# Learned estimates of DFT results (not calculations)

Crystal, Space group, Method, Remark, Result
amorphous GaSiSeS (atomic ratio Ga:Si:Se:S = 9:29:16:46), -, ML-r2SCAN+D3, a learned potential made the glass, formation energy -0.5 eV/atom
amorphous Mg65Si35 oxynitride with 49% N, -, ML-r2SCAN, a learned potential made the glass, static relative permittivity 10
Cd4 Cu3 Fr2 Rb3 S8(011) surface, No. 38, ML-r2SCAN+rVV10, -, ionization energy 3.7 eV
orthorhombic Cu3Ge(001)/cubic LaAlO3(110), -, ML-r2SCAN+rVV10 with HSE06 band edges, this method failed a lab check, n-SBH 1.2 eV
Mg3TiFe4Co3, I4/mmm, ML-r2SCAN, -, room-temperature resistivity 21 uOhm cm
stack with a mixed oxide of tin (75%) and vanadium (25%) between amorphous SiO2 and amorphous HfO2, -, ML-r2SCAN, a learned potential made the glass; this method failed a lab check; the HfO2 is largely crystalline, threshold voltage shift ΔV_th -0.08 V
Al1 Ba2 K1 Te4, No. 62, ML-r2SCAN+rVV10, -, estimated E_gap 2.2 eV
ZrSiS/1L InSe contact, -, ML-r2SCAN+rVV10, -, unrelaxed work of separation W_sep 0.3 J/m^2
tellurium trioxide (TeO3), No. 14, ML-r2SCAN, -, high-frequency relative permittivity 4.2
zinc silicon arsenide (ZnSiAs2), No. 122, ML-rev-vdW-DF2, -, estimated E_gap 1.0 eV
Ca1 In4 Ni1, No. 63, ML-r2SCAN, -, bulk modulus 62 GPa
Au1 Bi2 Pb2 Pd3, No. 8, ML-r2SCAN, -, estimated E_gap 0.0 eV